Approximate values from a learned model for real and hypothetical materials (not first-principles results).

Calculations on Tl3Sn in contact with a-ZrO2, interfacial oxygen 7 nm⁻² with ML-r²SCAN (remark: a learned potential made the glass) yield an unrelaxed W_sep of 2.7 J m⁻².
With ML-r²SCAN+rVV10, we obtain for amorphous As26P4Se70 (remark: a learned potential made the glass) a mass density of 4.3 g/cm3.
Calculations on Cr2N2Ti(130) surface [C2/m] with ML-r²SCAN yield a surface energy per unit area of 1.7 J m⁻².
With ML-r²SCAN+rVV10, we obtain for CoRhTaTe3 [P2_1/m] an estimated band gap of 0.0 eV.
With an ML model of the study of adsorption in HSE06 (starting from r²SCAN's structures), we obtain for Ce3Cu14In6Pt4(001) surface [Pm] a NH3 adsorption energy (HSE06) of -0.9 eV.
With ML-r²SCAN, we obtain for Y2Mg2AlAu [P-4m2] a room-temperature resistivity of 35 μΩ-cm.
With an ML model of the study of adsorption in HSE06 (starting from r²SCAN's structures), we obtain for BFeSr(110) surface [P4/nmm] an adsorption energy E_ads of N at the HSE06 level of -1.5 eV.
Calculations on magnesium(10-10) on β-W(100) with ML-r²SCAN+rVV10 (remark: this method failed a lab check) yield a work of separation W_sep of 3.2 J m⁻².
Calculations on ZrZn2 on Ga2AsSb(001) with ML-r²SCAN with HSE06 band edges (remark: this method failed a lab check) yield a barrier height Φ_Bn of 0.0 eV.
Calculations on the (001) surface of LaNi2Si2 [I4/mmm] with ML-r²SCAN yield a surface energy per unit area of 1.5 J m⁻².
Calculations on P63/mmc NbSe2(0001) on P41212 MgAs4(100) with ML-r²SCAN+rVV10 with HSE06 band edges (remark: this method failed a lab check) yield a barrier height Φ_Bn of 1.0 eV.
With ML-HSE06, we obtain for antisite Al on the Be sublattice in AlBe2LiS4 [Pmn2_1] (remark: further charges may be stable) a (+/0) thermodynamic transition level above the valence band edge of 4.3 eV.
Calculations on amorphous Mg55Al36Ta9 oxide with ML-r²SCAN (remark: a learned potential made the glass) yield an estimated band gap (tail states included) of 3.9 eV.
Calculations on RbNp(SO4)2 [I-4c2] with ML-r²SCAN yield a bulk elastic modulus of 48 GPa.
Calculations on the graphite/1L-SnSe junction with ML-r²SCAN+rVV10 with HSE06 band edges (remark: this method failed a lab check) yield a barrier height Φ_Bn of 1.3 eV.
With ML-r²SCAN+U, we obtain for F6GaMoRb2 [P-4m2] an effective mass of a hole (m*_h) of 3.1 m₀.